ML-r²SCAN predicts that amorphous Hf46Ti35Al19 oxide (remark: a learned potential made the glass) has a DC dielectric constant of 19.8.
ML-r²SCAN predicts that SiBAlOx glass (Si:B:Al = 71:18:11) (remark: a learned potential made the glass) has a DC dielectric constant of 3.93.